README: all listed values are machine-learned estimates of what the stated method would give and should not be cited as calculations or measurements. Some random noise has been added.

ML-predicted DFT-r2SCAN predicts the relaxed separation work (lower of the values for leaving the impurity on the film or on the substrate) for copper (111) on Nb-ended niobium diboride (0001) with phosphorus at 1/4 monolayer coverage where the two meet (remark: not checked against measurements) to be 2.36 J/m².
We report the ML-predicted DFT-r2SCAN interfacial work of separation for palladium (111) in contact with ruthenium dioxide (110) across an interface containing an amount of oxygen equivalent to 2/3 ML (remark: not checked against measurements) as 0.8 J/m².
ML-predicted DFT-r2SCAN puts the relaxed work of separation (impurity left on the energetically preferred surface) for an overlayer of gold (001) on calcium tungstate (001) with an amount of chlorine equivalent to 0.92 ML at the buried interface (remark: not checked against measurements) at about 0.18 J/m².
The ML-predicted DFT-r2SCAN data give the work of separation (relaxed, with the impurity staying on whichever surface gives the lower energy) for the chromium (110)-on-B-ended scandium diboride (11-21) interface carrying 0.57 ML of chromium (remark: not checked against measurements) as about 4.3 J/m².
The relaxed separation work that ML-predicted r2SCAN+rVV10 assigns to the nickel monoaluminide (110)/divanadium carbide (111) stack with chlorine impurities at 1.3e15 cm⁻² between the layers (remark: this method has passed no lab check, and failed one on pairs that react) is about 2.16 J/m².
We consider a layer of silver (111) on a substrate of baddeleyite-type hafnium oxide (111) with 10.3 atoms of fluorine per square nanometre sandwiched between them (remark: not checked against measurements), for which the ML-predicted DFT-r2SCAN relaxed film-substrate work of separation is about 1.3 J/m².
